{"compound": "orthorhombic Mo₂GdNaO₆", "space_group": "Pmn2₁", "method": "ML-DFT-r2SCAN", "ΔE to next VB (same spin) [eV]": 0.004}
{"compound": "triclinic NbFeCd₂O₆", "space_group": "P1̄", "method": "ML-r2SCAN+U", "ΔE to next VB (same spin) [eV]": 0.035}
{"compound": "monoclinic Cu₂VMg₂P₃S₉O₃", "space_group": "C2/c", "method": "ML-r2SCAN+U", "ΔE to next VB (same spin) [eV]": 0.019}
{"compound": "orthorhombic PuCrGa₂O₈", "space_group": "Cmmm", "method": "ML-DFT-r2SCAN", "ΔE to next VB (same spin) [eV]": 0.207}